ML estimates for possibly hypothetical materials (not simulated directly).

With ML-HSE06 + SOC, we obtain for SiGe (Ge fraction 0.21875)/SiSn (Sn fraction 0.125), coherently strained to (001)-oriented Ge (remark: this method failed a lab check) a band offset VBM(Si0.78125Ge0.21875) − VBM(Si0.875Sn0.125) of -0.02 eV.